Estimated by a model fitted to DFT

We ran ML-estimated r2SCAN+rVV10 on R-3m RbSmS2(0001) on P63/mmc MoTe2(0001) and found that its work of separation is 0.24 J/m².

When the HfN(100)/body-centered cubic W(110) interface is calculated with ML-estimated r2SCAN+rVV10, the work of separation is 3.73 J/m².

We ran ML-estimated r2SCAN+rVV10 on the Ta₂C(0001)/Cu₂ZnSiTe₄(103) interface (remark: this method failed a lab check: work of separation) and found that its work of separation is 2.62 J/m².

When CeO₂(110) covered by Be(0001) is calculated with ML-estimated r2SCAN+rVV10 (remark: this method failed a lab check: a work of adhesion's change between two substrates), the work of separation is 1.24 J/m².

We ran ML-estimated r2SCAN+rVV10 on P-3m1 Ta2C(0001) on P63/mmc Ta4AlC3(0001) and found that its work of separation is 6.45 J/m².

When the BaNiO₃(101̄0)/Nb₂O₅(100) interface is calculated with ML-estimated r2SCAN+rVV10, the work of separation is 0.85 J/m².

When the NiSb(101̄0)/Ti₂O(0001) interface is calculated with ML-estimated r2SCAN+rVV10, the work of separation is 3.01 J/m².

We ran ML-estimated r2SCAN+rVV10 on I4/mmm Mn3Ga(001) on I4/mmm HfH2(112) and found that its work of separation is 2.79 J/m².